A fitted model's guesses for possibly hypothetical materials

crystal; space group; case; theory; remark; result
K2HgO2 (001)/MnPS3 (001) heterojunction; -; -; ML-r2SCAN+rVV10 with HSE06 band edges; -; conduction band discontinuity ΔEc (positive if higher in K2HgO2) 2.19 eV
MnTeS; No. 29; -; ML-r2SCAN; -; double refraction 0.385
Hf4Zr2Se3S9; C2/m; at 300 K; ML-r2SCAN+rVV10; -; phonon thermal diffusivity 4.6 mm²/s
Ba2Rh6AuBi; No. 148; -; ML-r2SCAN; -; mean interband ε″ (800–2500 nm) 45.5
a-(ZnO)0.61(TeO2)0.39; -; -; ML-r2SCAN with HSE06's shift; "a learned potential made the glass; this method failed a lab check"; real part of the refractive index at 633 nm 2.063
La8ZnSi7Mo3O34; No. 10; -; ML-r2SCAN0; -; site magnetic moment (max.) 0.76 Bohr magnetons
BaSrCa6Ge4; No. 26; -; ML-r2SCAN; -; Debye temperature from the first moment of the phonon density of states 247 K
Hf3Mn2Mg; No. 123; -; ML-r2SCAN; -; ε2^inter(2 eV) 22.8